Surrogate-model predictions

Crystal; Symmetry; Case; Functional; Remark; Result
alpha-quartz SiO2; P3221, #154; Hf_Si–S_O pair; surrogate HSE06; shallow levels aren't counted; transition level ε(+/2+) measured down from the CBM 6.55 eV
HfZrO4; Pc; Cu on Hf's site next to Zn on Hf's site, an ordered alloy; surrogate HSE06; -; E_bind (Cu_Hf′ + Zn_Hf′′ -> (Cu_Hf–Zn_Hf)′′′, energy released on pairing) 0.34 eV
rhombohedral LaAlO3; R-3c; P on O's site next to Si on La's site; ML-predicted HSE06; -; E_bind (P_O^{•••••••} + Si_La^{•} -> (P_O–Si_La)^{••••••••}, energy released on pairing) 1.46 eV
α-Al2O3; R-3c; Sc on Al's site next to Y on Al's site; ML-estimated HSE06; -; E_bind (Fermi level in the middle of the gap, energy released on pairing) 0.11 eV
zinc-blende SiGe; F-43m; W on Si's site next to a vacancy of Si, an ordered alloy; estimated HSE06; -; E_bind (W_Si^{•} + Vac_Si^{×} -> (W_Si–Vac_Si)^{•}, energy released on pairing) 0.93 eV
cubic diamond (C); -; defect pair of a Na interstitial defect and a vanadium interstitial defect; estimated HSE06; shallow levels aren't counted; transition level ε(+/2+) measured from the VBM 2.28 eV
cubic CaF2; -; Nb_Ca–Y_Ca pair; ML-HSE06; shallow levels aren't counted; transition level ε(2+/3+) measured from the VBM 3.92 eV
monoclinic HfO2; -; defect pair of a Mo-on-Hf substitution and a vanadium interstitial defect; surrogate HSE06; shallow levels aren't counted; transition level ε(+/2+) measured from the VBM 3.12 eV
3C-SiC; F-43m, #216; Ge_Si–Mn_i pair; ML-predicted HSE06; -; E_bind (Ge_Si^{×} + Mn_i^{•} -> (Ge_Si–Mn_i)^{•}, energy released on pairing) -0.03 eV
monoclinic ZrO2; P21/c, #14; diffusion of the Te_O-Vac_O complex, neutral charge state; ML-HSE06; -; migration barrier 3.15 eV
rutile TiO2; P42/mnm, #136; Ta_Ti–C_i pair; ML-predicted HSE06; shallow levels aren't counted; transition level ε(2+/3+) measured down from the CBM 1.06 eV
2H-WS2; P63/mmc, #194; Se_S–Co_i pair; ML-HSE06; shallow levels aren't counted; transition level ε(0/+) measured down from the CBM 0.25 eV